Output of a DFT surrogate for real and hypothetical materials:

## HgAg2SiS4 (space group Pmn2_1)
ML-r²SCAN+rVV10 results
predicted E_gap: 0.93 eV

## Sr2Sb4AsPPd (space group C2/m)
ML-r²SCAN+rVV10 results
predicted E_gap: 0.00 eV